Calculated results with some random noise added

At the approximate HSE06 level, Hf-site Sr adjacent to a vacancy on the O sublattice in baddeleyite-type hafnium oxide (remark: the host may rearrange around Sr_Hf–v_O(+2); a lower state of Sr_Hf–v_O(+2) may be missing) shows a charge-state transition level (2+/0) referenced to the VBM of 0.63 eV.